Approximate values from a learned model

compound & space group & case & functional & result \\
\hline
Y2Ga3Si2Cl3O10 & No. 15 & calculated at 300 K & ML-r²SCAN & phonon frequency at which cumulative κ_lat reaches 90% of the total 186 cm-1 \\
F-43m ZnTe(110) on P63/mmc LiO(10-12) & - & - & ML-r²SCAN+rVV10 with HSE06 band edges & conduction band offset ΔE_c (positive if lower in the substrate) -0.5 eV \\
copper manganese molybdenum oxide (CuMnMo2O6) & No. 15 & - & ML-r²SCAN+U & total magnetic moment per atom 0.00 μB/atom \\
lithium nickel gallium oxide (LiNi3GaO5) & No. 12 & - & ML-r²SCAN+U & estimated lowest direct bandgap 3.5 eV \\
SrY2Si2S8 & No. 9 & - & ML-r²SCAN & elastic constant C66 15 GPa \\
BaPtSr2 intermetallic & No. 225 & - & ML-r²SCAN & total density of states (TDOS) at E_F 0.45 per eV per atom \\
Y2HfNi intermetallic & No. 44 & - & ML-r²SCAN & T_vis of a 10 nm film 26 % \\
yttrium bismuth selenide (Y3BiSe6) & No. 167 & - & ML-r²SCAN+rVV10 shifted to the HSE06 gap & estimated absorption onset energy minus bandgap 0.15 eV \\
Pd2SBr2 & No. 141 & - & ML-r²SCAN & non-SOC r2SCAN band gap 1.0 eV \\
FeRh4Ga5 intermetallic & No. 123 & - & ML-r²SCAN & real dielectric function ε_1(633 nm) 2 \\
HfTiAl intermetallic & No. 189 & - & ML-r²SCAN & ρ_0λ along the best axis 9 ×10⁻¹⁶ Ω m² \\
BaTaNi4 intermetallic & No. 74 & - & ML-r²SCAN & solar absorptance at zero transmittance 42 % \\
Ca3Sc2O5F2 & No. 216 & - & ML-r²SCAN & total IR intensity 8899 km/mol \\
InMg intermetallic & No. 221 & - & ML-r²SCAN & longitudinal wave velocity 3.6 km s⁻¹ \\
Rb2SeBr4 & I4/mmm & - & ML-r²SCAN+rVV10 shifted to the HSE06 gap & direct-transition absorption onset at α = 1 × 10⁴ cm⁻¹ 3.5 eV \\
barium zinc rhodium germanide (BaZnRhGe2) & No. 119 & - & ML-r²SCAN & minimum principal-axis bare plasma energy ħω_p,min 3.8 eV \\
Rb2HgSbH & No. 11 & - & ML-r²SCAN+rVV10 & estimated band gap with SOC 1.1 eV \\
Cs2ReCl4F2 & No. 139 & - & ML-r²SCAN+rVV10 & hole eff. mass (ab plane) 5 m_e \\
niobium molybdenum fluoride (NbMoF8) & No. 65 & - & ML-r²SCAN+U shifted to the HSE06 gap & direct-transition absorption onset at α = 10 × 10⁴ cm⁻¹ 4.1 eV \\
Sc3Co2Ru intermetallic & No. 123 & - & ML-r²SCAN & transport spin polarization P_t 18 % \\
LaY3Cu8Ge6Sb2 & No. 8 & - & ML-r²SCAN & 550 nm reflectance 52 % \\
Zr2MnNiRh2Pt2 & No. 115 & - & ML-r²SCAN & 700–1350 nm absorption cross section per volume of a sphere in water in the small-particle limit 4.2 μm²/μm³ \\
ordered In0.25Ga0.625Al0.125 & No. 71 & - & ML-r²SCAN & Θ_D 153 K \\
NiBrCl & C2/m & - & ML-r²SCAN+U+rVV10 & ΔE to next CB (same spin) 0.0 eV \\
Nb2Ni3Pd3 intermetallic & No. 47 & - & ML-r²SCAN & interband ε_2 at 0.5 eV 39 \\
Ca2Ni3GaP4 & P-4m2 & - & ML-r²SCAN & 650 nm reflectance 40 % \\
chromium silicide (Cr4Si3) & No. 57 & - & ML-r²SCAN & Curie–Weiss temperature -842 K \\
Ca3PO4 & P2/c & - & ML-r²SCAN+U & phonon band center 335 cm-1 \\
Zr10Sb7 & P-31m & - & ML-r²SCAN & interband ε_2 at 1.5 eV 24 \\
NaPH2Se2 & No. 12 & - & ML-r²SCAN+rVV10 & vibrational Helmholtz free energy at 200 K 75 meV/atom \\
KSrTiTaO6 & No. 99 & - & ML-r²SCAN & Fröhlich coupling constant α for holes 4 \\
La3Al2Zn20Co7Ag4 & No. 166 & - & ML-r²SCAN & ρλ 27 ×10⁻¹⁶ Ω m² \\